formula; functional; remark; valence offset (film less substrate) [eV]
cubic KMgF₃ (100)/tetragonal CuAlS₂ (110) stack; ML-r2SCAN+rVV10 with HSE06 band edges; -; -4.55
Pm-3m Sr3BiN(110) on Pnma GdScO3(001); ML-r2SCAN+rVV10 with HSE06 band edges; 4f levels left out; 3.80
cubic RbCl (100)/InSe (0001) [P6̄m2] stack; ML-r2SCAN+rVV10 with HSE06 band edges; -; -1.50
cubic BaSe (100)/orthorhombic BaI₂ (100) stack; ML-r2SCAN+rVV10 with HSE06 band edges; -; 1.55
cubic BaZrO₃ (110)/γ-Ca₂GeO₄ (100) stack; ML-r2SCAN+rVV10 with HSE06 band edges; -; 0.54
rhombohedral Ca₂AsI (0001)/cubic SiC₂N₄ (100) stack; ML-r2SCAN+rVV10 with HSE06 band edges; -; 2.42
rhombohedral double perovskite Ba₂BiSbO₆ (112̄0)/rhombohedral Bi₂Te₂Se (0001) stack; ML-r2SCAN+rVV10 with HSE06 band edges; -; -0.50
Fm-3m NaBr(100) on P-3m1 Ag2BaS2(0001); ML-r2SCAN+rVV10 with HSE06 band edges; -; -1.74
R-3m NaHF2(01-12) on F-43m ErAuSn(100); ML-r2SCAN+rVV10 with HSE06 band edges; 4f levels left out; -7.25
cubic GaAs (110)/cubic ZnS (110) stack; ML-r2SCAN+rVV10 with HSE06 band edges; -; 1.62
spinel ZnRh₂O₄ (111)/rhombohedral KTbS₂ (101̄1) stack; ML-r2SCAN+rVV10 with HSE06 band edges; 4f levels left out; 0.14
cubic SrTe (100)/orthorhombic KAuO₂ (010) stack; ML-r2SCAN+rVV10 with HSE06 band edges; -; -0.36
orthorhombic GeSe (001)/triclinic In₄Sn₃O₁₂ (100) stack, coincidence cell 2; ML-r2SCAN+rVV10 with HSE06 band edges; -; 2.99
F-43m AlSb(110) on P-3m1 SrMg2As2(0001); ML-r2SCAN+rVV10 with HSE06 band edges; -; 0.33
α-GaF₃ (101̄4)/t-HfO₂ (001) stack; ML-r2SCAN+rVV10 with HSE06 band edges; -; -2.58
TiO₂ (101) [I4₁/amd]/α-GaGeTe (0001) stack; ML-r2SCAN+rVV10 with HSE06 band edges; -; -3.49